Task: estimate the ML-r2SCAN+rVV10 with HSE06 band edges result for an O_Se center in hexagonal W₃Te₂Se₄ (No. 187) (remark: further charges may be stable).
Answer: transition level above valence band (+1/0) 0.01 eV